* Li3Sb in P63/mmc, (0001) surface: ML-PBEsol surface energy per unit area 0.42 J/m2
* Sc2O3 in C2/m, Zr on Sc's site, in the growth that favours it most: ML-r2SCAN with HSE06 band edges (remark: further charges may be stable) defect formation energy E^f for a mid-gap Fermi level -1.44 eV